Estimated by a model fitted to DFT

formula	case	theory	remark	E_c − ε(2+/0) [eV]
rutile (O2Ti)	complex formed by an Y dopant on a Ti site and an I dopant on an O site (Y_Ti–I_O)	ML-predicted DFT-HSE06	shallow levels aren't counted	2.66